Estimated by a model fitted to DFT

Q: What does ML-HSE06 give for Cd on Ga's site next to Ti on Ga's site in zinc-blende GaP (F-43m)?
A: The binding energy E_b (isolated defects minus complex) for neutral defects is 1.46 eV.

Task: estimate the ML-HSE06 result for Nb on Hf's site next to interstitial Li in monoclinic HfO2 (P21/c) (remark: shallow levels aren't counted).
Answer: (2-/-) defect level above the top of the valence band 5.66 eV

Task: estimate the ML-HSE06 result for a Ga–Cr defect pair (Ga_Ge–Cr_i) in diamond-cubic germanium.
Answer: binding energy E_b (isolated defects minus complex) for Ga_Ge (q = -1) + Cr_i (q = +1) -> (Ga_Ge-Cr_i) (q = 0) 0.51 eV

Task: estimate the surrogate HSE06 result for an As–P defect pair (As_O–P_Ge) in quartz-type germanium oxide.
Answer: binding energy E_b (isolated defects minus complex) for As_O (q = +1) + P_Ge (q = +1) -> (As_O-P_Ge) (q = +2) -0.32 eV

Q: What does ML-predicted HSE06 give for a N–N defect pair (N_O–N_i) in monoclinic gallia (remark: shallow levels aren't counted)?
A: The (3+/4+) defect level above the top of the valence band is 0.69 eV.

Task: estimate the estimated HSE06 result for a Bi–N defect pair (Bi_Si–N_C) in 4H-carborundum (P63mc, No. 186).
Answer: binding energy E_b (isolated defects minus complex) for neutral defects 2.27 eV

Task: estimate the estimated HSE06 result for a Zr–Be defect pair (Zr_Al–Be_i) in alpha-aluminium oxide (remark: shallow levels aren't counted).
Answer: (+/3+) defect level above the top of the valence band 4.79 eV

Q: What does ML-predicted HSE06 give for La on Si's site next to Re on Zr's site in ZrSiO4 (I41/amd)?
A: The binding energy E_b (isolated defects minus complex) for La_Si (q = +1) + Re_Zr (q = +3) -> (La_Si-Re_Zr) (q = +4) is -0.52 eV.

Task: estimate the estimated HSE06 result for a P–W defect pair (P_O–W_In) in indium gallium zinc oxide (P2/m, No. 10) (ordered alloy phase).
Answer: binding energy E_b (isolated defects minus complex) for P_O (q = +1) + W_In (q = +3) -> (P_O-W_In) (q = +4) -0.25 eV

Q: What does surrogate HSE06 give for a F–Mo defect pair (F_Se–Mo_W) in 2H-tungsten(IV) selenide?
A: The binding energy E_b (isolated defects minus complex) for F_Se (q = -1) + Mo_W (q = 0) -> (F_Se-Mo_W) (q = -1) is 0.16 eV.

Q: What does ML-predicted HSE06 give for interstitial H next to interstitial Na in β-Si3N4 (P63/m) (remark: shallow levels aren't counted)?
A: The (0/2+) defect level above the top of the valence band is 2.41 eV.

Q: What does ML-HSE06 give for Re migration by the interstitial mechanism in SnO2 (P42/mnm) (rutile, charge +4)?
A: The migration barrier is 1.78 eV.

Task: estimate the estimated HSE06 result for a N–vacancy defect pair (N_O–V_Zr) in monoclinic zirconium oxide (P21/c, No. 14) (remark: shallow levels aren't counted).
Answer: (+/3+) defect level above the top of the valence band 1.99 eV

Q: What does ML-HSE06 give for Ta_i diffusion in garnet Y3Al5O12 (Ia-3d, No. 230) (net charge 0)?
A: The migration barrier is 1.1 eV.

Task: estimate the ML-estimated HSE06 result for Sc on Ge's site next to Zn on Si's site in zinc-blende SiGe (F-43m) (an ordered alloy).
Answer: binding energy E_b (isolated defects minus complex) for Sc_Ge (q = -1) + Zn_Si (q = 0) -> (Sc_Ge-Zn_Si) (q = -1) 0.5 eV

Task: estimate the ML-estimated HSE06 result for C on Si's site next to interstitial N in α-quartz SiO2 (P3221).
Answer: binding energy E_b (isolated defects minus complex) for C_Si (q = 0) + N_i (q = -1) -> (C_Si-N_i) (q = -1) 1.22 eV

Task: estimate the ML-predicted HSE06 result for a Ga–P defect pair (Ga_Ti–P_Ti) in tetragonal strontium titanium oxide (I4/mcm, No. 140).
Answer: binding energy E_b (isolated defects minus complex) for Fermi level in the middle of the gap 0.09 eV

Q: What does surrogate HSE06 give for an Al–Fe defect pair (Al_La–Fe_La) in A-type lanthanum(III) oxide (remark: shallow levels aren't counted)?
A: The (-/0) defect level below the bottom of the conduction band is 2.55 eV.

Q: What does ML-predicted HSE06 give for a F–Fe defect pair (F_N–Fe_B) in cubic boron nitride?
A: The binding energy E_b (isolated defects minus complex) for F_N (q = +2) + Fe_B (q = 0) -> (F_N-Fe_B) (q = +2) is 0.99 eV.

Q: What does surrogate HSE06 give for a Ca–Co defect pair (Ca_Mo–Co_i) in 2H-molybdenum(IV) sulfide (P63/mmc, No. 194) (remark: shallow levels aren't counted)?
A: The (-/0) defect level above the top of the valence band is 0.24 eV.

Q: What does ML-estimated HSE06 give for an In–vacancy defect pair (In_Si–V_Hf) in hafnium(IV) silicate (I41/amd, No. 141) (remark: shallow levels aren't counted)?
A: The (3-/-) defect level above the top of the valence band is 2.17 eV.

Q: What does surrogate HSE06 give for Ag on Ga's site next to P on N's site in wurtzite GaN (P63mc) (remark: shallow levels aren't counted)?
A: The (2-/-) defect level above the top of the valence band is 2.1 eV.

Q: What does ML-r²SCAN give for Pt_i diffusion in anatase titanium(IV) oxide (I41/amd, No. 141) (net charge 0)?
A: The migration barrier is 1.15 eV.

Task: estimate the estimated HSE06 result for a B–Fe defect pair (B_C–Fe_C) in carbon (Fd-3m, No. 227) (remark: shallow levels aren't counted).
Answer: (-/0) defect level above the top of the valence band 3.22 eV

Q: What does ML-predicted r²SCAN give for N_i diffusion in rhombohedral lithium metatantalate (R3c, No. 161) (singly positive)?
A: The migration barrier is 1.22 eV.

Q: What does ML-estimated r²SCAN give for Sn migration by the vacancy mechanism in CdTe (F-43m) (zinc-blende, on Cd's site, paired with a vacancy of Cd, charge 0)?
A: The migration barrier is 1.45 eV.

Q: What does surrogate r²SCAN give for diffusion of Rh-site S via Rh vacancies in fcc metallic rhodium (Fm-3m, No. 225)?
A: The migration barrier is 1.18 eV.

Task: estimate the ML-estimated HSE06 result for a Fe–Sn defect pair (Fe_In–Sn_In) in bixbyite indium sesquioxide.
Answer: binding energy E_b (isolated defects minus complex) for Fe_In (q = -1) + Sn_In (q = +1) -> (Fe_In-Sn_In) (q = 0) 0.36 eV

Task: estimate the ML-r²SCAN result for vanadium migration by the interstitial mechanism in Cu2O (Pn-3m) (cuprite, charge +2).
Answer: migration barrier 0.86 eV

Task: estimate the ML-estimated HSE06 result for a B–vacancy defect pair (B_Sn–V_O) in α-tin(II) oxide.
Answer: binding energy E_b (isolated defects minus complex) for B_Sn (q = +1) + V_O (q = 0) -> (B_Sn-V_O) (q = +1) 0.81 eV

Task: estimate the ML-estimated HSE06 result for a Be–Li defect pair (Be_Mg–Li_i) in rock-salt magnesium monoxide (remark: shallow levels aren't counted).
Answer: (-/0) defect level below the bottom of the conduction band 0.12 eV

Q: What does surrogate HSE06 give for N on O's site next to S on N's site in Si2N2O (Cmc21) (remark: shallow levels aren't counted)?
A: The (0/+) defect level below the bottom of the conduction band is 5.29 eV.